Surrogate-model predictions

| formula | symmetry | system | method | remark | result |
|---|---|---|---|---|---|
| monoclinic hafnium oxide | No. 14 | P–La defect pair (P(O)–La(Hf)) | estimated HSE | shallow levels aren't counted | transition level ε(2+/0) measured down from the CBM 3.1 eV |
| zinc-blende GaAs | F-43m | interstitial Li next to interstitial vanadium (V, which isn't a vacancy) | ML-predicted HSE | shallow levels aren't counted | transition level ε(+/0) measured down from the CBM 0.13 eV |